Estimates for ideal, clean interfaces

- Pnma TlF3(010) on Pnma Li3PO4(100): surrogate r2SCAN+rVV10 work of separation 0.82 J/m²